Read every value below as a machine-learned estimate of what the stated method would give, not as a calculation or measurement. Some random noise has been added.

Within estimated HSE06, the E_b (isolated defects minus complex) for neutral defects for a N–Cl defect pair (N_i–Cl_i) in θ-aluminium oxide comes to 2.0 eV.
The binding energy of the complex for neutral pair from neutral constituents (isolated defects minus complex) for a defect pair of Mn on the Ga site and the Nb interstitial in InGaZnO4 (P2/m, ordered alloy structure), according to estimated HSE06, is about 2.0 eV.
The estimated HSE06 prediction for the binding energy (positive if they attract) (between neutral defects) of the As–Hf complex (As_W–Hf_i) in tungstenite (S2W) (P63/mmc, #194) is 1.9 eV.
The estimated HSE06 number for the pair binding energy (neutral defects, energy cost of separating the pair) of the complex formed by Ag at an interstitial site and a substitutional vanadium impurity at the Sr site in antiferrodistortive strontium titanate is 2.73 eV.
Question: For the vacancy-Ni pair (V<sub>W</sub>–Ni<sub>i</sub>) in tungstenite (tungsten(IV) sulfide) (P6<sub>3</sub>/mmc), what is the association energy for neutral pair from neutral constituents (> 0 is attractive) in estimated HSE06? Answer: 2.6 eV.
With exchange and correlation described by estimated HSE06, the E_b (neutral pair from neutral constituents, energy released on pairing) for the magnesium–antimony complex (MgHf–SbZr) in HfZrO4 (No. 7, ordered alloy structure) is 4.5 eV.
Result for the Cu_Ga–V_In complex in CuAu-I ordered In₀.₅Ga₀.₅As (P4̄m2, chemically ordered alloy), estimated HSE06 level, binding energy (positive if they attract) (between neutral defects): about 0.0 eV.
Our estimated HSE06 estimate of the binding energy Eb for neutral pair from neutral constituents (energy cost of separating the pair) for Crᵢ–Hᵢ in tungstenite (tungsten disulfide) (No. 194) is 1.6 eV.
The estimated HSE06 functional places the binding energy E_b (neutral defects, isolated defects minus complex) for the Ge_{In}–Si_{P} complex in zinc-blende InP at about 1.9 eV.
Here the binding energy (neutral defects, isolated defects minus complex) for the F_O-Alᵢ complex in monoclinic ordered Hf₀.₅Zr₀.₅O₂ (Pc, ordered alloy structure) is given by estimated HSE06 as -0.35 eV.
Checked the estimated HSE06 binding energy of the complex (neutral pair from neutral constituents, > 0 is attractive) for a substitutional Au impurity at the Ga site next to a substitutional Bi impurity at the Sb site (AuGa–BiSb) in GaSb-I and got 0.2 eV.
Entry for a Mg–Sb defect pair (Mg_Sn–Sb_O) in α-SnO: estimated HSE06 binding energy (positive if they attract) (between neutral defects) = -0.1 eV.
For the E<sub>b</sub> (neutral defects, isolated defects minus complex) of a complex of a zirconium atom occupying a cerium lattice site and a chlorine atom occupying an oxygen lattice site in ceria (cerium dioxide) (Fm-3m), estimated HSE06 yields 1.39 eV.
